| crystal | theory | remark | predicted energy gap including band tails [eV] |
|---|---|---|---|
| a-Si$_{0.74}$Ta$_{0.26}$O$_{1.155}$N$_{0.65}$ | ML-HSE | a learned potential made the glass | 3.28 |